Values estimated by a neural network (not first-principles results)

We ran ML-DFT (r2SCAN) on (In,Ce)Ox-inserted amorphous SiO2/HfO2 (inserted cations: 75% In, 25% Ce) (remark: a learned potential made the glass; this method failed a lab check; the HfO2 is largely crystalline) and found that its threshold shift is -0.244 V.